tetragonal Bi2O3 (bismuth sesquioxide) [P4/nmm], (100) surface plane, from the bulk band edges
functional: ML-HSE06
valence band maximum below the vacuum level: 5.47 eV